crystal  symmetry  theory  G-modulus [GPa]
BaCa₃Pd  Pm3̄m, No. 221  ML-r2SCAN meta-GGA  12.5